Rough figures, taken from calculations and perturbed at random

| Formula | Symmetry | System | Theory | Remark | Result |
|---|---|---|---|---|---|
| α-quartz silica | - | Ge_{Si}–Hf_{Si} complex | approximate HSE06 | - | binding energy of the complex for Fermi energy at the valence band edge (energy cost of separating the pair) 0.06 eV |
| monoclinic hafnium oxide | - | S_{O}–Ti_{Hf} complex | approximate HSE06 | - | charge-state transition level (+2/0) referenced to the VBM 1.82 eV |
| silicon (Si) | - | Ge_{Si}–Ge_{Si} complex | approximate HSE06 | - | binding energy of the complex for neutral defects (energy cost of separating the pair) -0.03 eV |
| zirconium silicate (ZrSiO4) | I41/amd, No. 141 | vanadium hopping between interstitial positions, zircon-type, 2+ charge state, unpaired electrons: 3 | approximate HSE06 | - | energy barrier for migration along [0 0 1] 1.16 eV |
| yttrium oxide (Y2O3) | Ia-3, No. 206 | Au hopping between interstitial positions, bixbyite, 1- charge state | approximate HSE06 | - | migration barrier for 3D diffusion 1.33 eV |
| hexagonal lanthanum oxide | - | Sr_{La}–V_{La} complex | approximate HSE06 | Sr_La–v_La(+1) can rearrange into a lower defect; the host may rearrange around Sr_La–v_La(+1); a lower state of Sr_La–v_La(+1) may be missing; the host may rearrange around Sr_La–v_La(0) | charge-state transition level (+1/0) under the CBM 4.4 eV |
| diamond (carbon) | - | Be_{C}–P_{C} complex | approximate HSE06 | - | binding energy of the complex for neutral defects (energy cost of separating the pair) 4.82 eV |
| aluminum nitride (AlN) | - | S_{N}–V_{N} complex | approximate HSE06 | - | binding energy of the complex for S_{N}^{+1} + V_{N}^{+1} → (S_{N}-V_{N})^{+2} (energy cost of separating the pair) -0.17 eV |
| HZO (HfZrO4) | Pc, No. 7 | La_{Hf}–Sr_{Hf} complex, an ordered alloy | approximate HSE06 | - | binding energy of the complex for La_{Hf}^{0} + Sr_{Hf}^{0} → (La_{Hf}-Sr_{Hf})^{0} (energy cost of separating the pair) 0.13 eV |
| titanium dioxide (TiO2) | P42/mnm, No. 136 | Ru hopping between interstitial positions, rutile, 4+ charge state, unpaired electrons: 2 | approximate r²SCAN | r2SCAN's barrier changed by -0.53 eV from the smaller supercell to the larger, so it may not be converged in the cell's size | barrier to migration along the (0 0 1) plane 1.49 eV |
| alpha-Al2O3 | R-3c | C on O's site next to Cl on O's site | approximate HSE06 | C_O–Cl_O(-1) has rearranged away from the named sites | charge-state transition level (0/-1) referenced to the VBM 4.39 eV |
| hexagonal boron nitride | - | Al_{B}–B_{N} complex | approximate HSE06 | B_N(+1) may not be converged | binding energy of the complex for Al_{B}^{0} + B_{N}^{+1} + h⁺ → (Al_{B}-B_{N})^{+2} (energy cost of separating the pair) 2.9 eV |
| β-Ga2O3 | C2/m | Li on Ga's site next to N on O's site | approximate HSE06 | - | binding energy of the complex for Li_{Ga}^{0} + N_{O}^{+1} → (Li_{Ga}-N_{O})^{+1} (energy cost of separating the pair) 2.96 eV |
| germanium dioxide (GeO2) | P42/mnm, No. 136 | O-vacancy-assisted migration of O-site S, rutile, neutral charge state | approximate r²SCAN | - | migration barrier for 3D diffusion 3.54 eV |
| monoclinic zirconia | P21/c, No. 14 | Y_{Zr}–F_{i} complex | approximate HSE06 | Y_Zr–F_i(0) can rearrange into a lower defect; the host may rearrange around Y_Zr–F_i(0); Y_Zr–F_i can rearrange into a lower defect; F_i(+1) can rearrange into a lower defect; F_i can rearrange into a lower defect | binding energy of the complex for Y_{Zr}^{-1} + F_{i}^{+1} → (Y_{Zr}-F_{i})^{0} (energy cost of separating the pair) 2.24 eV |
| 4H-silicon carbide | - | F_{C}–F_{i} complex | approximate HSE06 | - | charge-state transition level (+2/+1) referenced to the VBM 2.7 eV |